Surrogate-model predictions

film of ZrNi3(10-10) on NaMgF3(010); ML-predicted r²SCAN+rVV10 (remark: this method failed a lab check: work of separation); work per unit area to separate the interface into two free surfaces 1.15 J/m^2
film of Mo5Si3(110) on YbHg(111); ML-predicted r²SCAN+rVV10; work per unit area to separate the interface into two free surfaces 2.4 J/m^2
film of Pd3Te2(010) on YbHg(100); ML-predicted r²SCAN+rVV10; work per unit area to separate the interface into two free surfaces 2.66 J/m^2
film of Cu2ZnSiS4(110) on NaRhO2(10-14); ML-predicted r²SCAN+rVV10; work per unit area to separate the interface into two free surfaces 0.79 J/m^2
film of TiTc(110) on La2Zr2O7(110); ML-predicted r²SCAN+rVV10 (remark: this method failed a lab check: work of separation); work per unit area to separate the interface into two free surfaces 1.32 J/m^2
film of Cr3Si(100) on Th(111); ML-predicted r²SCAN+rVV10; work per unit area to separate the interface into two free surfaces 3.57 J/m^2
film of Mg2PN3(100) on rhombohedral Al2O3(0001); ML-predicted r²SCAN+rVV10; work per unit area to separate the interface into two free surfaces 1.94 J/m^2
Pnma Sb2S3(100) on Pnma Bi2S3(100); ML-predicted r²SCAN+rVV10; work per unit area to separate the interface into two free surfaces 0.5 J/m^2
Fm-3m Co2FeAl(100) on P-3m1 SnSe2(0001); ML-predicted r²SCAN+rVV10 (remark: this method failed a lab check: work of separation); work per unit area to separate the interface into two free surfaces 2.76 J/m^2
film of ZnSe(110) on Mg2Si(111); ML-predicted r²SCAN+rVV10; work per unit area to separate the interface into two free surfaces 0.62 J/m^2
film of In(101) on BaSrTi2O6(100) [perovskite (110)]; ML-predicted r²SCAN+rVV10 (remark: this method failed a lab check: work of separation); work per unit area to separate the interface into two free surfaces 0.76 J/m^2
Pm-3m NbIr3(110) on Pm-3m TiRe(100); ML-predicted r²SCAN+rVV10; work per unit area to separate the interface into two free surfaces 5.81 J/m^2
film of NiB(010) on InGaAs2(001) [zincblende (100)]; ML-predicted r²SCAN+rVV10 (remark: this method failed a lab check: work of separation); work per unit area to separate the interface into two free surfaces 1.34 J/m^2
Al(111)/wolframite-structured ZnWO4(010); ML-predicted r²SCAN+rVV10 (remark: this method failed a lab check: a work of adhesion's change between two substrates); reversible work per unit area to separate the interface into two free surfaces 0.91 J/m^2
film of PtCoO2(01-12) on TmTl(111); ML-predicted r²SCAN+rVV10; work per unit area to separate the interface into two free surfaces 3.2 J/m^2
film of Fe(110) on trigonal SiO2(10-10); ML-predicted r²SCAN+rVV10 (remark: this method failed a lab check: work of separation); work per unit area to separate the interface into two free surfaces 2.68 J/m^2
Al3Sc(111)/C40-structured TaSi2(10−11); ML-predicted r²SCAN+rVV10 (remark: this method has passed no lab check, and failed one on pairs that react); reversible work per unit area to separate the interface into two free surfaces 2.81 J/m^2
film of PdTe2(0001) on GaAs(111)B; ML-predicted r²SCAN+rVV10 (remark: this method failed a lab check: work of separation); work per unit area to separate the interface into two free surfaces 0.71 J/m^2
I-4 ZnAl2Se4(100) on I-42d ZnSiAs2(100); ML-predicted r²SCAN+rVV10; work per unit area to separate the interface into two free surfaces 0.83 J/m^2
film of LaCu2(10-11) on WO3(001); ML-predicted r²SCAN+rVV10 (remark: this method failed a lab check: work of separation); work per unit area to separate the interface into two free surfaces 1.97 J/m^2
Pm-3m Ti3AlC(110) on R-3 Ba2BiSbO6(0001); ML-predicted r²SCAN+rVV10 (remark: this method failed a lab check: work of separation); work per unit area to separate the interface into two free surfaces 3.06 J/m^2
R-3m MoB2(10-14) on Fm-3m Fe3Si(100); ML-predicted r²SCAN+rVV10; work per unit area to separate the interface into two free surfaces 4.25 J/m^2
film of ZrSi(010) on Ca3SiO(100); ML-predicted r²SCAN+rVV10 (remark: this method failed a lab check: work of separation); work per unit area to separate the interface into two free surfaces 1.13 J/m^2
film of Pd(110) on TaNi2(110); ML-predicted r²SCAN+rVV10; work per unit area to separate the interface into two free surfaces 4.7 J/m^2
Pbam Ti9Se2(100) on Fm-3m Al(100); ML-predicted r²SCAN+rVV10; work per unit area to separate the interface into two free surfaces 3.51 J/m^2
P-6m2 LiPd(10-11) on Fm-3m Pb(111); ML-predicted r²SCAN+rVV10; work per unit area to separate the interface into two free surfaces 1.65 J/m^2
P63/mmc NiAs(10-10) on Pm-3m ScAl3(110); ML-predicted r²SCAN+rVV10; work per unit area to separate the interface into two free surfaces 2.34 J/m^2
film of tetragonal MoO2(101) on Cu3Au(110); ML-predicted r²SCAN+rVV10; work per unit area to separate the interface into two free surfaces 1.86 J/m^2
film of Nb3Pt(111) on cubic C(111); ML-predicted r²SCAN+rVV10 (remark: this method failed a lab check: work of separation); work per unit area to separate the interface into two free surfaces 5.39 J/m^2
Cmc21 Cs2S3(010) on P-43m Cu3TaS4(100); ML-predicted r²SCAN+rVV10; work per unit area to separate the interface into two free surfaces 0.87 J/m^2
film of TaN(10-10) (P-62m) on Ir2P(110); ML-predicted r²SCAN+rVV10; work per unit area to separate the interface into two free surfaces 4.11 J/m^2
film of KMgF3(100) on MgH2(100); ML-predicted r²SCAN+rVV10; work per unit area to separate the interface into two free surfaces 0.47 J/m^2